TmNbO4 (space group C2/c)
functional: ML-HSE06
remark: 4f levels left out
estimated smallest direct band-gap energy E_g,dir: 5.44 eV

Cr1 O6 Si1 Sr2 (space group #2)
functional: ML-r²SCAN+U
mean atomic volume: 11.2 Å³/atom